Estimated by a model fitted to DFT

Crystal & Space group & System & Theory & Remark & Result \\
\hline
baddeleyite (zirconia) & - & pair made of a Te-for-O substitution and an interstitial vanadium atom & ML-predicted hybrid DFT (HSE06) & shallow levels aren't counted & transition level above valence band (+7/+5) 0.71 eV \\
monoclinic HfO2 & - & Br on O's site next to La on Hf's site & ML-predicted HSE06 & - & binding energy (positive if they attract) (Br_O(+3) + La_Hf(+1) → Br_O–La_Hf(+4)) 0.82 eV \\
zinc-blende GaP & F-43m & Mn on Ga's site next to S on P's site & estimated HSE06 & - & charge-conserving binding energy for Mn_Ga(-2) + S_P(+1) → Mn_Ga–S_P(-1) 1.29 eV \\
Si & - & complex of Sb on a lattice site and vanadium on a lattice site & estimated HSE06 & - & binding energy of the complex (> 0 is attractive) for (Sb_Si–vanadium_Si)[+1] from Sb_Si[+1] + vanadium_Si[0] 0.29 eV \\
Ge & - & 0 state of Se_Ge–V_Ge pair, diamond-cubic & surrogate r2SCAN & - & rate-limiting migration barrier 1.39 eV \\
rock-salt MgO & - & Ni substituting for Mg as a nearest neighbour of an interstitial C atom & ML-estimated HSE06 & - & energy lowering upon pairing, Ni_Mg(0) + C_i(+2) → Ni_Mg–C_i(+2) 1.26 eV \\
wurtzite AlN & - & Fe_Al substitutional defect directly beside an interstitial Mn atom & surrogate HSE06 & - & binding energy (attraction positive) for Fe_Al(-1) + Mn_i(0) → Fe_Al–Mn_i(-1) 0.85 eV \\
α-quartz SiO2 & - & As on O's site next to Si on O's site & ML-HSE06 & shallow levels aren't counted & position of the 0/-1 level above the VBM 4.71 eV \\
InP & F-43m & migration of interstitial titanium, zinc-blende, charge 0 & surrogate r2SCAN & - & hopping barrier for long-range diffusion 1.17 eV \\
4H-SiC & P63mc & one F atom in an interstitial position adjacent to an empty C lattice site & ML-predicted HSE06 & - & binding energy (positive if they attract) (v_C(+1) + F_i(-1) → v_C–F_i(0)) 2.56 eV \\
BN & F-43m & Br migration by the interstitial mechanism, zinc-blende, charge +3 & surrogate r2SCAN & - & energy barrier for diffusion (excluding formation) 3.02 eV \\
rhombohedral perovskite LaAlO3 & - & one Cl atom in place of a host O atom with W substituting for Al as its nearest neighbour & ML-HSE06 & shallow levels aren't counted & thermodynamic charge transition level (+3/+2) from the valence band 3.2 eV \\
CaF2 & Fm-3m & Te substituting for F beside Ta on the Ca site & ML-HSE06 & - & energy lowering upon pairing, Ta_Ca(+3) + Te_F(+1) → Ta_Ca–Te_F(+4) -0.05 eV \\
alpha-Al2O3 & R-3c & one Ge atom in place of a host Al atom and a single Be interstitial side by side & ML-estimated HSE06 & shallow levels aren't counted & transition level above valence band (+3/+1) 4.03 eV \\
zinc-blende GaAs & - & manganese replacing a gallium atom next to selenium replacing an arsenic atom & surrogate HSE06 & - & pair binding energy at total charge +1 0.32 eV \\
β-Ga2O3 & C2/m & single Ga interstitial next to Sn occupying one Ga site & ML-predicted HSE06 & - & energy released by the reaction Sn_Ga(+1) + Ga_i(+1) + 2 e⁻ → Sn_Ga–Ga_i(0) -0.23 eV \\
HfZrO4 & Pc & Te on the O sublattice paired with a single Sr atom replacing Hf at nearest-neighbour distance, an ordered alloy & surrogate HSE06 & - & fixed-charge binding energy for Sr_Hf(-2) + Te_O(0) → Sr_Hf–Te_O(-2) 0.49 eV \\
anatase TiO2 & - & substitutional arsenic on the oxygen sublattice next to copper in place of one titanium atom & ML-HSE06 & - & binding energy (attraction positive) for As_O(+1) + Cu_Ti(-3) → As_O–Cu_Ti(-2) 1.31 eV \\
SnO2 & P42/mnm & Ba substituting Sn and migrating via a Sn vacancy with charge -6, rutile & ML-estimated r2SCAN & - & rate-limiting migration barrier 3.01 eV \\
InGaZnO4 & P2/m & B-on-Ga substitution with the P_In substitutional defect as its nearest neighbour, an ordered alloy & ML-estimated HSE06 & - & charge-neutral pair binding energy 0.28 eV \\
rutile GeO2 & - & complex of Cl in place of one O atom and a K interstitial & ML-estimated HSE06 & - & neutral binding energy -0.25 eV \\
α-SnO & P4/nmm & nearest-neighbor pair of interstitial H and Cl on the O site & ML-estimated HSE06 & - & binding energy for E_F pinned at the valence band's top -0.11 eV \\
sinoite (Si2N2O) & - & substitutional Ca impurity at the Si site next to a vanadium interstitial defect & surrogate HSE & - & binding energy (Ca_Si^{2-} + vanadium_i^{0} ⇌ (Ca_Si–vanadium_i)^{2-}, isolated defects minus complex) 0.7 eV \\
wurtzite BeO & P63mc & B on Be's site next to Mo on Be's site & ML-estimated HSE06 & - & binding energy (positive if they attract) (B_Be(-3) + Mo_Be(-1) → B_Be–Mo_Be(-4)) 1.55 eV \\
HfSiO4 & I41/amd & nearest-neighbor pair of Na replacing a Si atom and N in place of one O atom & ML-HSE06 & - & binding energy of the pair in charge state +1 4.32 eV \\
bixbyite In2O3 & - & substitutional N on the O site immediately neighbouring Ti on the In sublattice & surrogate HSE06 & shallow levels aren't counted & thermodynamic charge transition level (+3/+2) from the valence band 1.17 eV \\
wurtzite GaN & P63mc & complex of a La atom occupying a Ga site and Mn replacing a Ga atom & ML-predicted HSE06 & shallow levels aren't counted & +2/+1 transition level relative to the CBM (downward) 2.81 eV \\
wurtzite ZnO & - & nearest-neighbor pair of a Cr atom at an interstitial site and Se at an O site & ML-estimated HSE06 & - & binding energy of the complex formed via Se_O(0) + Cr_i(+3) → Se_O–Cr_i(+3) 0.2 eV \\
bulk 2H-WSe2 & - & one Nb atom in place of a host W atom and Nb on the W sublattice side by side & ML-estimated HSE06 & shallow levels aren't counted & ε(-1/-2) − E_V 0.39 eV \\
zinc-blende SiGe & F-43m & one Cr atom in place of a host Ge atom adjacent to a single As atom replacing Si, an ordered alloy & ML-HSE06 & shallow levels aren't counted & transition level above valence band (+1/0) 1.08 eV \\